The following values are all machine-learning estimates of the named functional's results, rather than calculations or measurements. Some random noise has been added.

Estimated r2SCAN predicts the best-site segregation energy for the BaGe/Si(111) heterointerface hosting one Be atom in place of a host Si atom (remark: an idealized interface) to be -1.43 eV.
We report the estimated r2SCAN interface segregation energy (lowest-energy interface site minus semiconductor bulk site) for an interstitial Zr atom at the Si(001) face beneath a layer of Yb (remark: an idealized interface) as -0.3 eV.
If you need the pairwise binding energy for a pair of adjacent defects in germanium comprising In substituting for Ge and one Pt atom in an interstitial position (remark: all defects neutral), estimated HSE06 gives 1.1 eV.
For the work of separation (relaxed, with the impurity staying on whichever surface gives the lower energy) for an interface holding 3.5e14 C atoms per square centimetre between Rh(111) and Ti-ended Ti3SiC2(0001) (312 MAX structure) (remark: this method has passed no lab check, and failed one on pairs that react), the estimated r2SCAN+rVV10 value is about 5.74 J/m².
Method: estimated r2SCAN; property: relaxed work of separation (impurity left on the energetically preferred surface); structure: β-gallia-type Ga2O3(100) covered first with 7.6e14 atoms/cm² of Cl and then with Co(0001) (remark: not checked against measurements); value: about 0.08 J/m².
